Pt8Al2Si (C2/m, No. 12)
functional: ML-DFT (r2SCAN)
lowest principal unscreened plasma frequency: 3.40 eV